Output of a DFT surrogate for materials that may not exist (not first-principles results):

formula & space group & method & result \\
\hline
Rb$_3$Mg$_4$F$_{12}$ & Im-3, cubic & ML-r2SCAN & plasma frequency 0.8 eV \\
Au$_5$In$_2$Ga & P1, triclinic & ML-r2SCAN & plasma frequency 6.0 eV \\
TiNiIrTa & I-4m2, tetragonal & ML-r2SCAN & plasma frequency 3.4 eV \\
Ta4GeC2P & P-6m2 & ML-r2SCAN & plasma frequency 5.0 eV \\
Y$_2$CrC$_3$ & Immm, orthorhombic & ML-r2SCAN & plasma frequency 2.6 eV \\
Sr$_2$Au$_7$Ga$_2$ & C2/m, monoclinic & ML-r2SCAN & plasma frequency 4.5 eV \\
Sr5Ca2Ti4Zn2IrPd3 & P4/mmm & ML-r2SCAN & plasma frequency 2.1 eV \\
Ba$_2$IrAl$_3$ & P6$_3$/mmc, hexagonal & ML-r2SCAN & plasma frequency 3.1 eV \\
Sr$_3$Yb$_2$Ga & P4/mmm, tetragonal & ML-r2SCAN & plasma frequency 2.1 eV \\
ZrCuSn$_3$ & Cmcm, orthorhombic & ML-r2SCAN & plasma frequency 3.7 eV \\
V$_6$CrFe$_2$ & P-3m1, trigonal & ML-r2SCAN & plasma frequency 3.9 eV \\
Y$_3$PdIr & C2/m, monoclinic & ML-r2SCAN & plasma frequency 2.6 eV \\
Y2Cu7 & R-3m & ML-r2SCAN, from the Fermi surface & mean intraband plasma frequency 3.9 eV \\
LaYNb2Rh4 & I-42m & ML-r2SCAN & plasma frequency 3.2 eV \\
Fe$_2$ZnPdN & P4/mmm, tetragonal & ML-r2SCAN & plasma frequency 3.1 eV \\
CaMgIn & P4/nmm, tetragonal & ML-r2SCAN & plasma frequency 4.1 eV \\